Surrogate-model predictions

Formula & Space group & System & Functional & Result \\
\hline
baddeleyite (zirconium dioxide) & - & Ca-on-Zr substitution complexed with the O self-interstitial & ML-HSE06 & binding energy Eb (Fermi energy at the conduction band edge, positive if bound) -0.32 eV \\
wurtzite aluminum nitride & P6_3mc, No. 186 & P-on-N substitution complexed with H at an interstitial site & ML-estimated HSE06 & binding energy Eb (P_N^× + H_i^• → (P_N–H_i)^•, positive if bound) 0.6 eV \\